ML estimates for real and hypothetical materials (not calculations):

| Formula | Symmetry | Case | Method | Remark | Result |
|---|---|---|---|---|---|
| CePt3 intermetallic | Pm-3m | - | ML-r2SCAN | - | plasma frequency 3.6 eV |
| Na4SeS3 | Cmmm | - | ML-GW (G₀W₀@HSE06) | - | estimated band gap 3.0 eV |
| melt-quenched amorphous As22Si78 | - | - | an ML model of a learned potential | - | density 3.8 g/cm³ |
| indium magnesium selenide (In4MgSe7) | P-3m1 | - | ML-r2SCAN+rVV10 | - | mean lattice thermal conductivity with one isotope of each element at 300 K by the Boltzmann equation in r2SCAN 1.9 W/(m K) |
| Sb3AuTe2 | Immm | - | ML-r2SCAN+rVV10 | - | plasma frequency 7.4 eV |
| rubidium sodium chromium oxide (RbNa3CrO5) | I4 | - | ML-r2SCAN+U | - | energy of formation -1.8 eV per atom |
| Mg3V2O5 | C2/m | - | ML-r2SCAN+U | - | bulk modulus 173 GPa |
| tetragonal AgTaF6 (001) contacted by tetragonal MnGa (001) | - | - | ML-r2SCAN+rVV10 with HSE06 band edges | this method failed a lab check | electron barrier 1.4 eV |
| EuAu2Si2 | I4/mmm | - | ML-HSE06 | - | estimated band gap 0.0 eV |
| SnZnAsF | P4/nmm | - | ML-HSE06 with spin-orbit coupling where it matters, averaged at 300 K, over all directions | - | mean hole mass in HSE06 0.26 mₑ |
| C2As5O16 | P2/c | - | ML-r2SCAN | - | bulk modulus 32 GPa |
| orthorhombic BaPdS2 (010) grown on vacancy-ordered double perovskite Cs2ZrCl6 (110) | - | - | ML-r2SCAN+rVV10 with HSE06 band edges | - | valence offset (film less substrate) 3.5 eV |
| Zn2MoO4(TiO3) | P21 | N_O center | ML-r2SCAN with HSE06 band edges | further charges may be stable | transition level above valence band (0/-1) 1.5 eV |
| lanthanum rhodium antimonide (LaRhSb) | I41md | - | ML-r2SCAN+rVV10 | - | bulk modulus 101 GPa |
| amorphous Si86B14 at 2.313 g/cm³ | - | - | ML-r2SCAN+rVV10 | a learned potential made the glass | Young's modulus 122 GPa |
| Ge (110) with a MoAl5 overlayer | - | - | ML-r2SCAN with HSE06 band edges | this method failed a lab check | electron barrier 0.5 eV |
| Cd7(HSbSe4)4(SbSe4)2 | P-1 | - | ML-r2SCAN | - | mean electron mass 0.6 electron masses |
| Ti | P63/mmc | Ga at infinite dilution | ML-r2SCAN | - | heat of solution from its element -1.1 eV |
| melt-quenched amorphous 79.1HfO2-9.9Ta2O5-11BaO (mol%) | - | - | ML-r2SCAN with HSE06's shift | a learned potential made the glass; this method failed a lab check | estimated Tauc gap 5.1 eV |
| Hg3HfSe2F6 | R-3m | - | ML-r2SCAN+rVV10 | - | mean electron mass 0.5 electron masses |
| calcium magnesium hydride (Ca2Mg3H10) | C2/m | - | ML-r2SCAN | - | mean lattice thermal conductivity with one isotope of each element at 300 K by the Boltzmann equation in r2SCAN 6 W/(m K) |
| OsBe/HfO2 | - | - | ML-r2SCAN | a learned potential made the glass; this method failed a lab check | effective work function 4.0 eV |
| P6/mmm YSi2(10-11) on F-43m BAs(100) | - | - | ML-r2SCAN+rVV10 with HSE06 band edges | this method failed a lab check | electron barrier 1.5 eV |
| Mg8Ir | I4/mmm | - | ML-r2SCAN | - | plasma frequency 5.2 eV |
| monolayer Bi2Te3 in contact with Au (110) | - | - | ML-r2SCAN+rVV10 | - | unrelaxed work of separation 0.9 J/m² |
| CaInMgTaO6 | Pc | - | ML-r2SCAN | without LO-TO splitting | top optical phonon 783 cm⁻¹ |
| lanthanum copper telluride (LaCuTe) | F-43m | (100) slab | ML-PBEsol | - | surface energy 0.6 J/m² |
| lanthanum scandium selenide (LaSc3Se6) | P21/m | Vac_Se^{×} center, Se-rich regime | ML-r2SCAN | - | defect formation energy 3.0 eV |
| Ta2Sr2O7 in contact with AlGaAs2 | - | - | ML-r2SCAN with hybrid band edges | a learned potential made the glass; this method failed a lab check | electron barrier 1.1 eV |
| lanthanum zirconium oxide (La2Zr3O9) | C2/m | - | ML-r2SCAN | - | electronic permittivity by r2SCAN 4.6 |
| α-Ga2O3 (11-20) with a ScNi2 overlayer | - | - | ML-r2SCAN with HSE06 band edges | this method failed a lab check | electron barrier 0.5 eV |
| InGaAs2 (110) with a MoIr3 overlayer | - | - | ML-r2SCAN | - | interface energy 1.3 J/m² |